Learned estimates of DFT results for real and hypothetical materials (not first-principles results):

## In0.3125Al0.6875N/AlN heterostructure, coherently strained to (0001)-oriented In0.125Ga0.875N
ML-HSE06 + spin-orbit coupling results
remark: this method failed a lab check
ΔE_c (AlN relative to In0.3125Al0.6875N): 1.4 eV

## Ta2VO7 (space group P21)
ML-r²SCAN+U results
shear modulus G: 84 GPa

## strontium metatantalate (space group Pbam, no. 55), neutral vacancy on the O sublattice, O-rich regime
ML-DFT (r2SCAN) results
formation enthalpy: 6.3 eV

## Hg0.0625Mg0.9375Te/Zn0.1875Cd0.625Mg0.1875Se heterostructure, coherently strained to (110)-oriented CdSe0.5Te0.5
ML-HSE06 + spin-orbit coupling results
remark: this method failed a lab check
ΔE_v (Hg0.0625Mg0.9375Te relative to Zn0.1875Cd0.625Mg0.1875Se): 0.2 eV

## Ca2MnB10 (space group Pbam)
ML-DFT (r2SCAN) results
estimated energy gap: 0.0 eV

## Sc3W–amorphous HfO2 interface
ML-DFT (r2SCAN) results
remark: a learned potential made the glass; this method failed a lab check
effective metal work function: 3.3 eV

## 4H-SiC–amorphous Ba0.7Si0.3O0.95N0.24 interface
ML-r²SCAN with hybrid band edges results
remark: a learned potential made the glass; this method failed a lab check
conduction-band offset ΔE_c (Ba0.7Si0.3O0.95N0.24 minus 4H-SiC): 0.2 eV

## SrMgAg2P2 (space group P-3m1, no. 164)
ML-DFT (r2SCAN) results
shear modulus G: 34 GPa

## ZnTe (space group P63mc), Zn migration by the vacancy mechanism, charge: 2, path: the easiest
ML-HSE06 on a learned potential's paths results
migration barrier: 1.2 eV

## amorphous Ga50Se43Zn7 oxide
ML-r²SCAN+rVV10 results
remark: a learned potential made the glass
formation energy per atom: -1.6 eV atom⁻¹

## BaAgYTe3 (space group Cmcm, no. 63)
ML-r²SCAN+rVV10 results
remark: without LO-TO splitting
ω_max(Γ): 159 cm⁻¹

## film of Pt3Sn(111) on CaCO3(10−14)
ML-r²SCAN+rVV10 with HSE06 band edges results
electron barrier height: 4.3 eV